Estimated by a model fitted to DFT

ordered Hf0.5Zr0.5O2 (Pc), (N_O + P_Hf) complex, ordered mixed crystal by ML-predicted hybrid DFT (HSE06) => binding energy (positive if they attract) (N_O(-1) + P_Hf(-1) → N_O–P_Hf(-2)) 0.33 eV